Surrogate-model predictions for possibly hypothetical materials.

Al0.5B0.5O0.33N0.78/4H-SiC interface | ML-r²SCAN with hybrid band edges (remark: a learned potential made the glass; this method failed a lab check) | conduction-edge offset (barrier for electrons): 1.3 eV